The numbers that follow are not calculations or measurements: all are machine-learned estimates of what the specified method would give. Some random noise has been added.

The short answer is that the ML-DFT (r2SCAN) relaxed interfacial work of separation for an overlayer of Cu (111) on ZrO2-terminated BaZrO3 (001) (cubic perovskite structure) with an amount of S equivalent to 0.55 ML at the buried interface (remark: not checked against measurements) is 0.2 J/m^2.
Based on ML-r2SCAN+rVV10, the work of separation (relaxed, with the impurity staying on whichever surface gives the lower energy) for W (110) on CaF2 (111) (fluorite structure) with Cr impurities at 1.2e15 cm⁻² between them (remark: this method failed a lab check: a work of adhesion's change between two substrates) is estimated at 1.25 J/m^2.
For the relaxed work of separation (impurity left on the energetically preferred surface) of the Au (111)/NbSi2 (11-21) (C40 structure) junction incorporating B impurities at 1.2e15 cm⁻² (remark: this method has passed no lab check, and failed one on pairs that react), ML-r2SCAN+rVV10 yields 1.7 J/m^2.
The ML-r2SCAN+rVV10 number for the impurity-modified work of separation of an overlayer of TiN (001) on TaN (10-10) (tungsten carbide structure) with 7.1 atoms of O per square nanometre at the buried interface (remark: this method has passed no lab check, and failed one on pairs that react) is about 1.6 J/m^2.
The table lists the ML-r2SCAN+rVV10 film-substrate work of separation (including relaxation, with the impurity remaining on the surface where it is more stable) for the interface between In (101) and ZnO (11-20) (wurtzite structure) containing 1.2e15 H atoms per square centimetre (remark: this method failed a lab check: a work of adhesion's change between two substrates) as 0.3 J/m^2.
Our ML-DFT (r2SCAN) estimate of the interfacial work of separation for the interface between Pt (111) and ZrO2 (001) (tetragonal zirconia structure) containing 7.7 Zr atoms per square nanometre (remark: not checked against measurements) is about 1.8 J/m^2.
The ML-r2SCAN+rVV10 result for the relaxed interfacial work of separation of a layer of Ag (001) on a substrate of Ga2O3 (100) (β-gallia structure) with 0.44 ML of Zr sandwiched between them (remark: this method failed a lab check: a work of adhesion's change between two substrates) is 1.8 J/m^2.
With exchange and correlation described by ML-r2SCAN+rVV10, the film-substrate work of separation (including relaxation, with the impurity remaining on the surface where it is more stable) for MoSi2 (110) (molybdenum disilicide structure) coated with Zn (0001), with 2.8e14 H atoms per square centimetre at the boundary (remark: this method has passed no lab check, and failed one on pairs that react) is 1.51 J/m^2.
The ML-r2SCAN+rVV10 result for the interfacial work of separation (both surfaces relaxed, impurity retained by the one that binds it more strongly) of the In (101)/Ni2Si (210) (Co2Si structure) junction incorporating 12.9 atoms/nm² of C (remark: this method has passed no lab check, and failed one on pairs that react) is 1.00 J/m^2.
Checked the ML-DFT (r2SCAN) relaxed adhesion energy (work per area to split the interface, minimized over which surface keeps the impurity) for the interface between Pt (001) and WO3 (010) (monoclinic tungsten trioxide structure) containing 5.4 atoms of P per square nanometre (remark: not checked against measurements) and got 0.33 J/m^2.
The relaxed adhesion energy (work per area to split the interface, minimized over which surface keeps the impurity) that ML-DFT (r2SCAN) assigns to an overlayer of Pt3Sn (111) on S-terminated Ti2SC (0001) (211 MAX structure) with Cl at a coverage of 0.38 ML at the buried interface (remark: not checked against measurements) is 0.1 J/m^2.
Using ML-DFT (r2SCAN), we find that the interfacial work of separation (both surfaces relaxed, impurity retained by the one that binds it more strongly) for the interface between Cr (110) and NaF (001) (rock salt structure) containing 3.2 atoms of Cl per square nanometre (remark: not checked against measurements) is 0.1 J/m^2.
Note that the ML-r2SCAN+rVV10 relaxed interfacial work of separation for W (110) on Si-terminated CoSi (111) (FeSi structure) with C impurities at 4.0e14 cm⁻² where the two meet (remark: this method has passed no lab check, and failed one on pairs that react) is 4.2 J/m^2.
When NiAl (110) on Si-terminated Ti3SiC2 (0001) (312 MAX structure) with S at a dose of 6.7e14 cm^-2 between them (remark: not checked against measurements) is treated with ML-DFT (r2SCAN), the relaxed interfacial work of separation is 0.9 J/m^2.
For Au (111) on Ti-terminated Ti2SC (0001) (211 MAX structure) with S at 6.5 atoms per nm² trapped beneath the film (remark: this method has passed no lab check, and failed one on pairs that react), we find the ML-r2SCAN+rVV10 relaxed film-substrate work of separation to be 0.7 J/m^2.
When a layer of Na (110) on a substrate of LaAlO3 (10-10) (rhombohedral perovskite structure) with 10.0 atoms of N per square nanometre sandwiched between them (remark: not checked against measurements) is treated with ML-DFT (r2SCAN), the relaxed separation energy per unit area is 0.03 J/m^2.
